{"formula": "GeMg2Te", "sg": "P4/mmm", "case": "(100) face", "xc": "ML-RPBE", "RPBE adsorption energy of CO [eV]": -0.29}
{"formula": "SrGeO3", "sg": "I41/a", "case": "(211) face", "xc": "an ML model of the study of adsorption in HSE06+D4 (starting from r2SCAN's structures)", "HSE06-D4 adsorption energy of CO [eV]": -0.81}
{"formula": "CrB3", "sg": "R-3m", "case": "(10-11) face", "xc": "ML-r²SCAN", "r2SCAN Ead(OOH) [eV]": 2.57}
{"formula": "Nb6CoGa3", "sg": "Amm2", "case": "(100) face", "xc": "ML-RPBE", "DFT-RPBE adsorption energy E_ads of H [eV]": -0.91}
{"formula": "Ta16Mn48C15", "sg": "Fm-3m", "case": "(110) surface", "xc": "an ML model of the study of adsorption in HSE06 (starting from r2SCAN's structures)", "HSE06 adsorption energy of C [eV]": 0.72}
{"formula": "Ta3In", "sg": "Cmcm", "case": "(010) face", "xc": "ML-RPBE", "DFT-RPBE adsorption energy E_ads of H [eV]": -0.67}
{"formula": "Ca3YPt8", "sg": "R3m", "case": "(01-15) face", "xc": "ML-RPBE", "DFT-RPBE adsorption energy E_ads of H [eV]": -0.69}
{"formula": "ScPtSn", "sg": "F-43m", "case": "(110) surface", "xc": "ML-r²SCAN", "r2SCAN Ead(H2O) [eV]": -0.95}
{"formula": "V3C2", "sg": "P6322", "case": "(21-31) surface", "xc": "an ML model of the study of adsorption in HSE06 (starting from r2SCAN's structures)", "ΔE_ads(HCOO) at the HSE06 level [eV]": -3.14}
{"formula": "Sc2Sm3N4", "sg": "C2/m", "case": "(101) face", "xc": "an ML model of the study of adsorption in HSE06+D4 (starting from r2SCAN's structures)", "energy change on oxygen adsorption using the HSE06 hybrid functional with Grimme's D4 dispersion [eV]": -3.25}
{"formula": "Co2InN", "sg": "P63/mmc", "case": "(0001) face", "xc": "ML-r²SCAN", "E_ads(F) from r2SCAN [eV]": -0.95}
{"formula": "Ti8Cu2SbP2O10", "sg": "Pmmn", "case": "(101) surface", "xc": "an ML model of the study of adsorption in HSE06+D4 (starting from r2SCAN's structures)", "energy change on sulfur adsorption using the HSE06 hybrid functional with Grimme's D4 dispersion [eV]": -1.91}
{"formula": "Nb12Zn3In5C7", "sg": "P-6m2", "case": "(11-22) face", "xc": "ML-r²SCAN", "E_ads(O) from r2SCAN [eV]": -2.11}
{"formula": "CuYb2O6", "sg": "P321", "case": "(10-10) surface", "xc": "ML-BEEF-vdW, on RPBE's structures", "adsorption energy ΔE_ads of CO calculated with the BEEF-vdW functional [eV]": -0.90}
{"formula": "SrFe4Se2", "sg": "P42/mnm", "case": "(211) face", "xc": "an ML model of the study of adsorption in HSE06+D4 (starting from r2SCAN's structures)", "HSE06-D4 adsorption energy of OH [eV]": -1.25}
{"formula": "Sr3Hf2O7", "sg": "Cmc21", "case": "(221) surface", "xc": "an ML model of the study of adsorption in HSE06+D4 (starting from r2SCAN's structures)", "energy change on fluorine adsorption using the HSE06 hybrid functional with Grimme's D4 dispersion [eV]": -0.09}
{"formula": "TaV2B4", "sg": "Immm", "case": "(112) face", "xc": "an ML model of the study of adsorption in HSE06 (starting from r2SCAN's structures)", "HSE06 adsorption energy of O [eV]": -1.46}
{"formula": "SrAu", "sg": "Cmcm", "case": "(010) face", "xc": "ML-RPBE", "RPBE adsorption energy of CH3 [eV]": 0.77}
{"formula": "Mg2IrZn6", "sg": "P42/mnm", "case": "(211) face", "xc": "ML-RPBE", "DFT-RPBE adsorption energy E_ads of H [eV]": -0.26}
{"formula": "Zn2GaSbN4", "sg": "Cc", "case": "(100) face", "xc": "an ML model of the study of adsorption in HSE06 (starting from r2SCAN's structures)", "HSE06 adsorption energy of H [eV]": -1.17}
{"formula": "Fe4Si", "sg": "I4/m", "case": "(121) face", "xc": "ML-RPBE", "DFT-RPBE adsorption energy E_ads of N [eV]": -0.54}
{"formula": "MoNb2Re", "sg": "Immm", "case": "(112) surface", "xc": "ML-RPBE", "DFT-RPBE adsorption energy E_ads of O [eV]": -1.77}
{"formula": "Ba2BiAl3", "sg": "Cm", "case": "(010) surface", "xc": "ML-RPBE", "RPBE adsorption energy of CO [eV]": -0.87}
{"formula": "VPd6Ga5", "sg": "Immm", "case": "(001) face", "xc": "an ML model of the study of adsorption in HSE06+D4 (starting from r2SCAN+rVV10's structures)", "energy change on oxygen adsorption using the HSE06 hybrid functional with Grimme's D4 dispersion [eV]": 0.25}